Machine-learning estimates for known or invented materials:

tetragonal YNiRhGe2 in No. 129 by ML-r²SCAN -> lateral contraction ratio ν 0.291
rhombohedral Ru2Ti3Nb(SiO4)6 in No. 146 by ML-r2SCAN+U -> lateral contraction ratio ν 0.302
rhombohedral SrMg2Al2Ga2 in No. 166 by ML-r²SCAN -> lateral contraction ratio ν 0.225
trigonal Pt3Pd4Al2 in No. 164 by ML-r²SCAN -> lateral contraction ratio ν 0.363